Crystal; Symmetry; System; Theory; Remark; Result
monoclinic RbBiCO4; P2_1/m; -; ML-DFT-r2SCAN; -; estimated minimum direct band gap with spin-orbit coupling 3.24 eV
rhombohedral RaCo2(PO4)2; R-3; -; ML-r2SCAN+U; -; magnetisation μ0M 0.017 T
Cr7RuN16; P-6m2; -; ML-DFT-r2SCAN; -; absolute spin polarisation at the Fermi level 12.5 %
monoclinic Ni2PbZn; C2/m; -; ML-DFT-r2SCAN; -; magnetization M 0.000 μ_B/atom
Co2FeAl (110) (Fm-3m) grown on TiSi2 (111) (Fddd); -; -; ML-r2SCAN+rVV10; -; shortest film–substrate distance 2.18 angstrom
Tl5Te4; I4/m; -; ML-DFT-r2SCAN; -; lowest plasmon frequency 11.4 eV
trigonal Ca2Au6Sb; P-3; -; ML-DFT-r2SCAN; -; percentage of solar radiation absorbed by an opaque slab 34.2 %
Y8Te3Se; P-3m1; -; ML-r2SCAN+rVV10; -; max. plasma freq. 2.07 eV
orthorhombic Y2Mn3FeSn2Ge7; Pnma; -; ML-DFT-r2SCAN; -; lowest plasmon frequency 16.6 eV
monoclinic Rb2Na2ThTe4; C2/m; -; ML-DFT-r2SCAN; -; r2SCAN-calculated gap in the absence of spin-orbit effects 1.90 eV
tetragonal CsLi2BN2; I4/mmm; -; ML-DFT-r2SCAN; -; hole effective mass along the c axis 2.19 m0
YbSb2S4; Pnma; -; ML-DFT-r2SCAN; -; density of states at the Fermi level 0.79 per eV per atom
orthorhombic Zr4Ta2Nb9Ge12; Cmc2_1; -; ML-DFT-r2SCAN; -; lowest plasmon frequency 19.7 eV
orthorhombic Eu4HfSnO10; Pnma; -; ML-DFT-r2SCAN; -; elastic constant C13 105 GPa
monoclinic barium hexaselenodiphosphate(IV); P2_1/c; temperature: 300 K; ML-r2SCAN+rVV10; -; lattice thermal conductivity κl in the c direction 1.18 W m⁻¹ K⁻¹
orthorhombic Mg5Rh2Au; Pbam; -; ML-DFT-r2SCAN; -; formation energy with SOC -0.42 eV atom⁻¹
tetragonal Hf2TaAc; P4/mmm; -; ML-DFT-r2SCAN; -; absorptive part of the interband relative permittivity at 0.5 eV 54
tetragonal LiCu5AgBe3; P4mm; -; ML-DFT-r2SCAN; -; lowest free-carrier plasma energy 6.29 eV
orthorhombic KMg2ReN4; Pmn2_1; H interstitial defect, growth conditions most conducive to defect formation; ML-r2SCAN with HSE06 band edges; further charges may be stable; formation energy E_f of the defect with charge 0 for a Fermi level at the top of the valence band 2.06 eV
rhombohedral Ga3O3(VO4); R3m; -; ML-r2SCAN shifted to the HSE06 gap; -; birefringence (λ = 589 nm) 0.036
cubic ordered Ga0.75Al0.25As; P-43m; substitutional Sn impurity at the As site; ML-DFT-HSE06; further charges may be stable; (0/-) charge transition level below the CBM 1.29 eV
orthorhombic Ca4Sc3O4F9; Pbcn; temperature: 300 K; ML-DFT-r2SCAN; -; percentage contribution of four-phonon processes to the scattering of heat-carrying phonons 11.4
orthorhombic ZrNbRh2Ba2; Pmn2_1; -; ML-DFT-r2SCAN; -; Poisson's ratio σ 0.347
tetragonal RuTiSn4; I4/mcm; -; ML-DFT-r2SCAN; -; lowest plasmon frequency 15.8 eV
Ag2CoGaF7; Imma; -; ML-r2SCAN+U; -; Weiss constant θ -20 K
rhombohedral InTi3F15; R-3c; -; ML-DFT-r2SCAN; -; universal anisotropy 1.58
orthorhombic Mg6N; I2_12_12_1; -; ML-r2SCAN+rVV10; -; magnetization M 0.000 μ_B/atom
NbPd2Cd; P4/mmm; -; ML-DFT-r2SCAN; -; absorptive part of the interband relative permittivity at 5 eV 8.7
ζ-Fe2N-type V2C (111)–Pd (111) interface; -; -; ML-r2SCAN+rVV10; -; interfacial spacing d 1.46 angstrom
Si7H15N3O6; P1; -; ML-r2SCAN+rVV10 shifted to the HSE06 gap; -; E_onset (direct absorption, α = 1/μm) 6.90 eV
CaMg2Ag2Ge2; R-3m; -; ML-DFT-r2SCAN; -; resistivity–mean free path product along the worst axis 36.1 ×10⁻¹⁶ Ω m²
trigonal Y3BIr6Se2S8; P-3m1; -; ML-r2SCAN+rVV10; -; Poisson's ratio σ 0.309